At the ML-r2SCAN+rVV10 with HSE06 band edges level, P1̄ HfZrO₄(001) [baddeleyite (001)] on Pnma LaInO₃(110) shows a valence offset (film less substrate) of -0.42 eV. According to ML-r2SCAN+rVV10 with HSE06 band edges, Fd3̄m Ge(110) on P6₃/mmc LaSeF(101̄0) has a valence offset (film less substrate) of 1.68 eV. According to ML-r2SCAN+rVV10 with HSE06 band edges, Pca2₁ HfO₂(100) on Fm3̄m NdN(100) (remark: 4f levels left out) has a valence offset (film less substrate) of -2.88 eV. At the ML-r2SCAN+rVV10 with HSE06 band edges level, P6₃mc PbI₂(0001) on I4̄2d CuGaSe₂(101) shows a valence offset (film less substrate) of -1.22 eV. According to ML-r2SCAN+rVV10 with HSE06 band edges, Fm3̄m NaI(100) on Fd3̄m Si(110) has a valence offset (film less substrate) of -1.89 eV. According to ML-r2SCAN+rVV10 with HSE06 band edges, R3̄c LaAlO₃(011̄2) on P3̄m1 BaMg₂Sb₂(0001) has a valence offset (film less substrate) of -2.80 eV. According to ML-r2SCAN+rVV10 with HSE06 band edges, I-42m Cu2CdSnTe4(101) on P4/nmm TmOI(001) (remark: 4f levels left out) has a valence offset (film less substrate) of 1.66 eV. According to ML-r2SCAN+rVV10 with HSE06 band edges, R3̄m RbLaS₂(101̄4) on I4̄2d CuInS₂(101) has a valence offset (film less substrate) of -0.74 eV. According to ML-r2SCAN+rVV10 with HSE06 band edges, I4/mmm Th₂N₂Te(103) on R3̄c PrAlO₃(0001) (remark: 4f levels left out) has a valence offset (film less substrate) of 3.51 eV. At the ML-r2SCAN+rVV10 with HSE06 band edges level, I-42d CuAlTe2(110) on R-3m Bi2Te3(0001) shows a valence offset (film less substrate) of 0.39 eV. At the ML-r2SCAN+rVV10 with HSE06 band edges level, F4̄3m GaP(110) on I4̄2m Zr₃GeO₈(001) shows a valence offset (film less substrate) of 3.31 eV. According to ML-r2SCAN+rVV10 with HSE06 band edges, C2/m ZnV2O6(001) on I-42d CuGaS2(110) has a valence offset (film less substrate) of -2.13 eV. According to ML-r2SCAN+rVV10 with HSE06 band edges, R3̄c NdAlO₃(101̄4) on Fm3̄m NiO(100) (remark: 4f levels left out) has a valence offset (film less substrate) of -1.72 eV. According to ML-r2SCAN+rVV10 with HSE06 band edges, R3̄m AgInO₂(011̄2) on Fm3̄m Cs₂PtCl₆(100) has a valence offset (film less substrate) of 1.12 eV. At the ML-r2SCAN+rVV10 with HSE06 band edges level, Pnma Sn₂S₃(101) on P3₁21 BaZnO₂(101̄0) shows a valence offset (film less substrate) of 1.60 eV. At the ML-r2SCAN+rVV10 with HSE06 band edges level, I4/mmm RbAgO(110) on P3221 SiO2(01-11), fit 2 shows a valence offset (film less substrate) of 4.05 eV.